A fitted model's guesses for materials that may not exist (not simulated directly):

ML-DFT (r2SCAN) gives Y₇Bi₃B₉W₆ [P2₁] a Drude plasma energy ħΩ_p of 1.77 eV.
ML-r²SCAN+rVV10 predicts that the (42-1) surface of Ti5Ni10Sn2Si3 [C2/m] has a surface energy σ of 2.23 J m⁻².
ML-r²SCAN+rVV10 predicts that Sb(0001) on TiSi(110) (FeB structure) (remark: this method failed a lab check) has a work of separation (WoS) of 0.90 J m⁻².
ML-HSE06 + spin-orbit coupling predicts that the AlₓGa₁₋ₓAs (x = 0.625)/ZnₓCd₁₋ₓS (x = 0.3125) heterojunction on GaAs(001) (remark: this method failed a lab check) has a conduction band lineup (Zn₀.₃₁₂₅Cd₀.₆₈₇₅S measured from Al₀.₆₂₅Ga₀.₃₇₅As) of -0.84 eV.